Rough figures, taken from calculations and perturbed at random

Formula & Symmetry & Case & Functional & Remark & Result \\
\hline
monoclinic HfO2 & P21/c & C on O's site next to Y on Hf's site & approximate HSE06 & - & complex binding energy with E_F at the conduction band's bottom -0.7 eV \\
monoclinic ZrO2 & - & Y occupying one Zr site and Al on the Zr sublattice on neighbouring sites & approximate HSE06 & the host may rearrange around Al_Zr–Y_Zr(0) & neutral binding energy 1.64 eV \\
zinc-blende GaP & - & nearest-neighbor pair of the phosphorus vacancy and silicon substituting for gallium & approximate HSE06 & Si_Ga–v_P can rearrange into a lower defect; v_P can rearrange into a lower defect & binding energy (positive if they attract) (Si_Ga(+1) + v_P(+1) → Si_Ga–v_P(+2)) -0.02 eV \\
zinc-blende SiGe & F-43m & complex of the P-on-Ge substitution and one F atom in an interstitial position at nearest-neighbour separation, an ordered alloy & approximate HSE06 & F_i can rearrange into a lower defect & binding energy for all-neutral constituents 1.99 eV \\
wurtzite AlN & P63mc & Zn on the Al sublattice in the first coordination shell of Zn at a site normally held by Al & approximate HSE06 & - & binding energy at E_F = mid-gap -0.41 eV \\
wurtzite GaN & - & Ge-on-Ga substitution as a nearest neighbour of Mg substituting for Ga & approximate HSE06 & - & binding energy (positive if they attract) (Ge_Ga(+1) + Mg_Ga(-1) → Ge_Ga–Mg_Ga(0)) 0.87 eV \\
hexagonal La2O3 & P-3m1 & F_O-Hf_La pair & approximate HSE06 & a level of F_O(0) may be missing; a level of Hf_La(0) may be missing & binding energy, neutral complex from neutral partners 0.54 eV \\
θ-Al2O3 & - & single N atom replacing O immediately neighbouring a single Al vacancy & approximate HSE06 & N_O–v_Al can rearrange into a lower defect & pair binding energy (N_O(+1) + v_Al(-1) → N_O–v_Al(0)) 3.02 eV \\
cubic BN & - & Mg on B's site next to a vacancy of N & approximate HSE06 & v_N can rearrange into a lower defect & complex binding energy with E_F at the valence band's top 3.05 eV \\
diamond & - & O_C-O_C complex & approximate HSE06 & - & binding energy (positive if they attract) (O_C(-1) + O_C(-1) → O_C–O_C(-2)) 3.99 eV \\
wurtzite ZnO & - & nearest-neighbor pair of an extra, interstitial Li atom and a Cu atom occupying a Zn site & approximate HSE06 & - & binding energy (positive if they attract) (Fermi level at the valence band's top) -0.25 eV \\
2H-WSe2 & - & empty W lattice site paired with Ta on the W sublattice at nearest-neighbour distance & approximate HSE06 & - & complex binding energy for total charge -2 0.37 eV \\
quartz (SiO2) & P3221 & missing Si atom paired with a Li_i interstitial & approximate HSE06 & the host may rearrange around v_Si–Li_i(+1) & binding energy (positive if they attract) (v_Si(0) + Li_i(+1) → v_Si–Li_i(+1)) -0.38 eV \\
HfSiO4 & I41/amd & first-neighbour pair formed by Si at a site normally held by Hf and the Y_Hf substitutional defect & approximate HSE06 & - & pair binding energy at total charge 0 0.72 eV \\
bixbyite Y2O3 & - & F on O's site next to interstitial H & approximate HSE06 & - & binding energy of the pair in charge state 0 0.54 eV \\
silicon & - & complex of tin substituting for silicon and tin at a silicon site & approximate HSE06 & - & binding energy evaluated at the valence band's top 0.02 eV \\
β-Ga2O3 & - & Cl substituting for O beside Ca in place of one Ga atom & approximate HSE06 & - & neutral binding energy 4.08 eV \\
4H-SiC & - & phosphorus atom occupying a carbon site beside beryllium substituting for silicon & approximate HSE06 & - & binding energy for Be_Si(0) + P_C(+1) → Be_Si–P_C(+1) 0.79 eV \\
2H-MoS2 & - & O on the S sublattice with the C-on-S substitution as its nearest neighbour & approximate HSE06 & C_S–O_S(0) has its parts in two layers & E_B (neutral) -0.36 eV \\
zircon, ZrSiO4 & - & nearest-neighbor pair of phosphorus substituting for silicon and aluminum replacing a silicon atom & approximate HSE06 & - & binding energy for all-neutral constituents 5.24 eV \\
HfZrO4 & Pc & interstitial H atom with Y occupying one Hf site as its nearest neighbour, an ordered alloy & approximate HSE06 & - & binding energy evaluated at the conduction band's bottom 0.11 eV \\
bulk 2H-WS2 & - & H_i defect directly beside Re at a site normally held by W & approximate HSE06 & the donor level of Re_W is probably too deep & binding energy (positive if they attract) (between neutral defects) 0.84 eV \\
diamond-cubic Ge & Fd-3m & nearest-neighbour configuration of a single N atom replacing Ge and S substituting for Ge & approximate HSE06 & - & Fermi-level-dependent binding energy at the conduction band's bottom 1.66 eV \\
bixbyite In2O3 & Ia-3 & substitutional N on the O site with substitutional Ga on the In site as its nearest neighbour & approximate HSE06 & - & pair binding energy at total charge +3 0.93 eV \\
zinc-blende InP & F-43m & C at a P site paired with Zn at an In site & approximate HSE06 & - & energy gain upon C_P(-1) + Zn_In(-1) → C_P–Zn_In(-2) -0.87 eV \\
crystalline InGaZnO4, with Ga and Zn ordered in rows & - & Zn_Ga-V_O complex & approximate HSE06 & - & binding energy (positive if they attract) (Fermi level at mid-gap) 1.34 eV \\
tetragonal SnO & - & Na in place of one Sn atom paired with a Sn vacancy & approximate HSE06 & - & reaction energy gain for Na_Sn(-1) + v_Sn(-2) → Na_Sn–v_Sn(-3) 0.21 eV \\
β-Si3N4 & P63/m & Hf on Si's site next to O on N's site & approximate HSE06 & some electrons of Hf_Si(-2) may be the host's own; the host may rearrange around O_N(-1) & binding energy (positive if they attract) (Hf_Si(-2) + O_N(-1) → Hf_Si–O_N(-3)) 2.26 eV \\